Crystal	Symmetry	Case	Method	Remark	Result
Al$_2$S$_2$SrTe$_2$	Cccm	-	ML-r2SCAN+rVV10	-	m$_e$* 0.48 mₑ
BiInP$_2$S$_6$	R3	Va$_{S}$ center	ML-r2SCAN with HSE06 band edges	further charges may be stable	transition level ε(0/-1) measured from the VBM 1.83 eV
a-Mg–Bi–S (35 at.% Mg, 3 at.% Bi and 62 at.% S)	-	-	ML-r2SCAN+rVV10	a learned potential made the glass	Young's modulus E 44.7 GPa
As$_7$Cs$_6$RbS$_{15}$Si	P1	-	ML-r2SCAN and r2SCAN+rVV10	-	static dielectric constant κ 7.6
In$_2$RhTa	P4/mmm	-	ML-r2SCAN	-	plasma frequency ω$_p$ 4.48 eV
Ag$_2$O$_8$Pd$_3$	C2/m	Va$_{O}$[0] center, O-rich	ML-r2SCAN	-	energy of formation 0.96 eV
Nd3Ag2Bi3As4O20	P1	interstitial Ag	ML-r2SCAN with HSE06 band edges	further charges may be stable; 4f levels left out	transition level ε(+1/0) measured from the VBM 2.62 eV
Cs5CuO2Se	P4/mmm	-	ML-r2SCAN+rVV10	-	effective mass of a hole (m*$_h$) 2.68 mₑ
amorphous Sb72Te22S6	-	-	ML-r2SCAN+rVV10	a learned potential made the glass	formation energy E$_f$ 0.06 eV/atom
Nb$_7$Sr	R$\bar{3}$m	-	ML-r2SCAN	-	compression modulus 89 GPa
As$_2$CsCu$_3$Na$_2$	R$\bar{3}$m	-	ML-r2SCAN+rVV10	-	direction-averaged coefficient of linear thermal expansion (CLTE) at room temperature 23.9 ×10⁻⁶ K⁻¹
BaO$_3$Sr$_2$	Immm	I$_{O}$ center	ML-r2SCAN with HSE06 band edges	further charges may be stable	transition level ε(+1/0) measured from the VBM 3.91 eV
CaO$_4$Se	I4$_1$/a	diffusion of interstitial Ca, ion charge: 2, path: the easiest	ML-r2SCAN on a learned potential's paths	-	diffusion barrier 0.77 eV
crystalline AgHf on amorphous HfO2	-	-	ML-r2SCAN	a learned potential made the glass	ideal work of separation with unrelaxed surfaces 3.04 J m-2
NNbO	I4$_1$md	P$_{i}$ center	an ML model of the study of a defect (r2SCAN, against HSE06's band edges)	further charges may be stable	mid-gap defect formation energy in the most favourable chemical-potential limit 0.12 eV
CdNaO$_4$P	Cmcm	-	ML-r2SCAN	-	high-frequency dielectric constant ε$_∞$ 2.90
AlGaAs$_2$(110)/Sc$_5$Sn$_3$ interface	-	-	ML-r2SCAN	-	interface energy per unit area -0.53 J m-2
AcBrMoO$_4$ (111)	C2/m	-	ML-r2SCAN	-	ionization potential (IP) 6.95 eV
Co$_7$In$_2$NiY$_2$ (101)	P422	-	ML-r2SCAN	-	electron work function 3.70 eV
B$_7$Co$_{12}$Sc$_2$ (20$\bar{2}$1)	P$\bar{6}$	-	ML-RPBE	-	ΔE_H (RPBE) -0.80 eV
GePt$_7$	Cmm2	-	ML-r2SCAN	-	plasma frequency ω$_p$ 4.14 eV
Ag$_2$AsO$_6$V	P$\bar{1}$	Ba$_{Ag}$ center	ML-HSE06	further charges may be stable	transition level ε(+1/0) measured from the VBM 2.08 eV
Mn2MoY	P4/mmm	(001) surface	ML-r2SCAN	-	r2SCAN-calculated nitrogen adsorption energy ΔE_N -2.52 eV
Zn2OSe	I-42d	(001) surface, from the bulk band edges	ML-r2SCAN	-	ionization potential (IP) 5.55 eV
GaSi$_2$V$_6$ (01$\bar{1}$1)	P$\bar{3}$m1	-	ML-r2SCAN	-	electron work function 4.08 eV
Sb(01$\bar{1}$2)/α-In$_2$Se$_3$ monolayer (tetrahedral In down) junction	-	-	ML-r2SCAN+rVV10 with HSE06 band edges	this method failed a lab check	φ$_{Bn}$ 0.35 eV
amorphous Si63Al28B9 oxynitride with 23% N	-	-	ML-r2SCAN+rVV10	a learned potential made the glass	formation energy E$_f$ -2.47 eV/atom
CuSe$_3$SnY	Pnma	-	ML-HSE06	-	estimated VBM–CBM gap 1.69 eV
In$_4$Mg$_2$Ti	Cmmm	-	ML-r2SCAN	-	compression modulus 55 GPa
LuSc$_2$	Fd$\bar{3}$m	-	ML-r2SCAN	-	compression modulus 51.0 GPa
Im$\bar{3}$m Mo(110) grown on Fm$\bar{3}$m Ir(100), lattice match 3	-	-	ML-r2SCAN+rVV10	this method failed a lab check	work of separation 6.49 J m-2
BaK$_2$O$_3$Pd	I4$_1$/a	-	ML-GW (G0W0 from r2SCAN)	-	estimated VBM–CBM gap 3.01 eV